Learned estimates of DFT results for known or invented materials.

formula; method; specific interfacial energy [J/m²]
Er₃Si₅/AlN(101̄0) metal-semiconductor junction; ML-r2SCAN; 1.33
Mg2La on AlN(10-10); ML-r2SCAN; 1.35